All values below are estimates from a machine-learned model of what the named method would give, not calculations or measurements. Some random noise has been added.

Checked the ML-estimated DFT-HSE06 binding energy for neutral defects (> 0 is attractive) for Ag in an interstitial position paired with a substitutional Si dopant in α-Ge and got 0.0 eV.
According to ML-estimated DFT-HSE06, the E_bind (neutral defects, positive means attraction) for a complex of selenium on a lattice site and interstitial zirconium in diamond cubic Si equals 1.06 eV.
For the trap binding energy (last interstitial only, all species neutral, positive if trapped) for interstitial lithium held at a dopant-vacancy complex of composition Ga4V in diamond-cubic Ge (Fd3̄m), the ML-estimated DFT-HSE06 value is 1.2 eV.
Within the ML-estimated DFT-HSE06 approximation, the overall cluster binding energy (all species neutral, positive when more stable than the fully separated parts) for the vacancy-dopant cluster SZn3V in diamond cubic Si (Fd-3m) takes the value 8.16 eV.
In the ML-estimated DFT-HSE06 description of the beryllium–barium complex (Be$_{Ge}$–Ba$_{Ge}$) in zincblende SiGe (F-43m, ordered alloy), the binding energy (positive if they attract) (between neutral defects) is 1.2 eV.
Based on ML-estimated DFT-HSE06, the interstitial-to-cluster binding energy for an interstitial aluminum atom bound to a dopant-vacancy complex of composition SeV in diamond-cubic Ge (Fd-3m) (remark: all defects neutral) is estimated at about 4.7 eV.
ML-estimated DFT-HSE06 | a vacancy of Si next to Nb on Ge's site in zinc-blende SiGe (F-43m, an ordered alloy) | complex binding energy for neutral defects (positive = bound) | 2.56 eV
In the ML-estimated DFT-HSE06 description of an extra lithium atom between lattice sites bound to a vacancy whose nearest neighbours include three Sn in diamond-cubic Ge, the interstitial binding energy (relative to the existing neutral cluster and a distant neutral interstitial, positive if bound) is 1.2 eV.
In this work, the complex binding energy (energy cost of separating the pair) for neutral pair from neutral constituents for substitutional Se complexed with substitutional Se (SeGe–SeGe) in Ge at the ML-estimated DFT-HSE06 level is 1.9 eV.
For Mg on Si's site next to Zr on Si's site in diamond cubic Si (Fd-3m), the complex binding energy for neutral pair from neutral constituents (energy cost of separating the pair) at the ML-estimated DFT-HSE06 level of theory is about 2.1 eV.
[ML-estimated DFT-HSE06] The Eb (neutral pair from neutral constituents, isolated defects minus complex) for In on Ge's site next to interstitial Nb in diamond-cubic Ge (Fd-3m) is about 1.5 eV.
The predicted stepwise interstitial binding energy for the defect in diamond cubic Si (Fd-3m) made by adding an extra ruthenium atom between lattice sites to the GaV cluster (remark: all defects neutral), using ML-estimated DFT-HSE06, is about 3.7 eV.
Note that the ML-estimated DFT-HSE06 incremental binding energy (separate cluster and interstitial minus the combined complex, all neutral) for the Nb_i defect bound to a vacancy whose nearest neighbours include one Si in diamond-cubic Ge is 3.4 eV.
In ML-estimated DFT-HSE06, the binding energy (neutral pair from neutral constituents, > 0 is attractive) associated with a Ga substitutional neighboring interstitial Na in Si is 1.63 eV.
[ML-estimated DFT-HSE06] The E_bind (> 0 is attractive) for neutral pair from neutral constituents for the (B_i–W_i) defect complex in diamond-cubic Ge is 1.8 eV.
